# Learned estimates of DFT results for possibly hypothetical materials (not simulated directly)

ML-r2SCAN with HSE06 band edges run on Gd3Si5 deposited on diamond (111) (remark: this method failed a lab check; 4f levels left out) finished: electron barrier = 4.10 eV
ML-r2SCAN with HSE06 band edges run on TiNiGa deposited on Si (001), with Ti segregation (remark: this method failed a lab check) finished: electron barrier = 0.35 eV
ML-r2SCAN with HSE06 band edges run on RhSn2 on α-Ga2O3(0001) (remark: this method failed a lab check) finished: electron barrier = 1.50 eV
ML-r2SCAN with HSE06 band edges run on Ta2Ni on AlGaN2(10-10) (remark: this method failed a lab check) finished: electron barrier = 1.54 eV
ML-r2SCAN with HSE06 band edges run on Ti3SiC2 deposited on 3C-SiC (001) (remark: this method failed a lab check) finished: electron barrier = 0.18 eV
ML-r2SCAN with HSE06 band edges run on ScCo deposited on Ge (001) (remark: this method failed a lab check) finished: electron barrier = 0.26 eV
ML-r2SCAN with HSE06 band edges run on Pt3Sn deposited on CdSe (0001) (remark: this method failed a lab check) finished: electron barrier = 0.12 eV
ML-r2SCAN with HSE06 band edges run on RhAs on β-Ga2O3(001) (remark: this method failed a lab check) finished: electron barrier = 1.14 eV
ML-r2SCAN with HSE06 band edges run on AuCu deposited on Si (110), with Ga segregation (remark: this method failed a lab check) finished: electron barrier = 0.68 eV
ML-r2SCAN with HSE06 band edges run on CoIn3 deposited on diamond (110) (remark: this method failed a lab check) finished: electron barrier = 4.09 eV
ML-r2SCAN with HSE06 band edges run on PdZn deposited on SiGe (001) (remark: this method failed a lab check) finished: electron barrier = 0.73 eV
ML-r2SCAN with HSE06 band edges run on ZrNi3 deposited on AlGaAs2 (001) (remark: this method failed a lab check) finished: electron barrier = 0.81 eV
ML-r2SCAN with HSE06 band edges run on α-FeSi2 on 3C-SiC(110) (remark: this method failed a lab check) finished: electron barrier = 0.46 eV
ML-r2SCAN with HSE06 band edges run on ZrIr2 deposited on GaN (000-1) (remark: this method failed a lab check) finished: electron barrier = 0.80 eV
ML-r2SCAN with HSE06 band edges run on RuB2 deposited on O-terminated diamond (001) (remark: this method failed a lab check) finished: electron barrier = 3.09 eV
ML-r2SCAN with HSE06 band edges run on RuB2 deposited on diamond (111) (remark: this method failed a lab check) finished: electron barrier = 4.60 eV
ML-r2SCAN with HSE06 band edges run on VPt3 deposited on InGaAs2 (110) (remark: this method failed a lab check) finished: electron barrier = -0.06 eV
ML-r2SCAN with HSE06 band edges run on Ni3Sb on GaSb(001) (remark: this method failed a lab check) finished: electron barrier = 0.39 eV
ML-r2SCAN with HSE06 band edges run on Pd3Sn deposited on F-terminated diamond (111) (remark: this method failed a lab check) finished: electron barrier = 0.91 eV
ML-r2SCAN with HSE06 band edges run on LaPt2 deposited on Ge (001) (remark: this method failed a lab check) finished: electron barrier = 0.38 eV
ML-r2SCAN with HSE06 band edges run on Co2B on ZnO(0001) (remark: this method failed a lab check) finished: electron barrier = -0.40 eV
ML-r2SCAN with HSE06 band edges run on HfPd3 deposited on 3C-SiC (001) (remark: this method failed a lab check) finished: electron barrier = 0.70 eV
ML-r2SCAN with HSE06 band edges run on HfAl3 deposited on GaAs (001) (remark: this method failed a lab check) finished: electron barrier = 0.45 eV
ML-r2SCAN with HSE06 band edges run on ScAs deposited on CdTe (110) (remark: this method failed a lab check) finished: electron barrier = 0.23 eV
ML-r2SCAN with HSE06 band edges run on YGe deposited on β-Ga2O3 (001) (remark: this method failed a lab check) finished: electron barrier = -0.07 eV
ML-r2SCAN with HSE06 band edges run on Er5Si3 deposited on Si (111), with Pt segregation (remark: this method failed a lab check; 4f levels left out) finished: electron barrier = 0.29 eV
ML-r2SCAN with HSE06 band edges run on ScGa3 deposited on In2AsP (001) (remark: this method failed a lab check) finished: electron barrier = -0.25 eV
ML-r2SCAN with HSE06 band edges run on CuZn on Ge(111) (remark: this method failed a lab check) finished: electron barrier = 0.62 eV
ML-r2SCAN with HSE06 band edges run on HfGa2 deposited on H-terminated diamond (110) (remark: this method failed a lab check) finished: electron barrier = 4.91 eV
ML-r2SCAN with HSE06 band edges run on ScIr deposited on InGaP2 (110) (remark: this method failed a lab check) finished: electron barrier = 0.66 eV
ML-r2SCAN with HSE06 band edges run on TiSb2 deposited on Si (110), with Au segregation (remark: this method failed a lab check) finished: electron barrier = 0.54 eV
ML-r2SCAN with HSE06 band edges run on Hf2Ni deposited on β-Ga2O3 (001) (remark: this method failed a lab check) finished: electron barrier = -0.10 eV